Estimated by a model fitted to DFT

Calculations on P42/mnm IrO2(110) on Fd-3m LaMg2(100) with estimated r²SCAN+rVV10 yield a work of separation (WoS) of 4.3 J/m^2.
With estimated r²SCAN+rVV10, we obtain for cubic K2PdCl6 (111) on top of rhombohedral Bi2Te3 (0001) a work of separation (WoS) of 0.2 J/m^2.
Calculations on hexagonal Tc (0001) on top of foordite SnNb2O6 (100) with estimated r²SCAN+rVV10 (remark: this method failed a lab check: work of separation) yield a work of separation (WoS) of 1.4 J/m^2.
With estimated r²SCAN+rVV10, we obtain for tetragonal TiAlN2 (110) [rock salt (100)] on top of cubic PbTiO3 (110) (remark: this method failed a lab check: work of separation) a work of separation (WoS) of 1.6 J/m^2.
With estimated r²SCAN+rVV10, we obtain for P213 FeSi(100) on I4/m Ba2CaWO6(110) a work of separation (WoS) of 2.2 J/m^2.
Calculations on Ce (111)/orthorhombic perovskite-type LaScO3 (100) with estimated r²SCAN+rVV10 (remark: this method failed a lab check: a work of adhesion's change between two substrates) yield an interfacial cleavage energy of 1.7 J/m^2.
With estimated r²SCAN+rVV10, we obtain for tetragonal TaO2 (100) on top of marcasite-type NiSb2 (010) a work of separation (WoS) of 0.9 J/m^2.
With estimated r²SCAN+rVV10, we obtain for Co2Si-type Ni2Ge (100) on top of zinc-blende BN (100) (remark: this method failed a lab check: work of separation) a work of separation (WoS) of 3 J/m^2.
With estimated r²SCAN+rVV10, we obtain for orthorhombic NiGe (001) on top of trigonal SrZn2As2 (10-11) (remark: this method failed a lab check: work of separation) a work of separation (WoS) of 1.1 J/m^2.
With estimated r²SCAN+rVV10, we obtain for cubic TiW (100) [bcc (100)] on top of cubic Li2AgSb (110) (remark: this method failed a lab check: work of separation) a work of separation (WoS) of 2 J/m^2.
Calculations on tetragonal Y2BiO2 (101) on top of tetragonal HfH2 (101) with estimated r²SCAN+rVV10 yield a work of separation (WoS) of 1.3 J/m^2.
Calculations on P63/mmc Pm(0001) on R-3m KPrS2(10-14) with estimated r²SCAN+rVV10 (remark: this method failed a lab check: work of separation) yield a work of separation (WoS) of 1.2 J/m^2.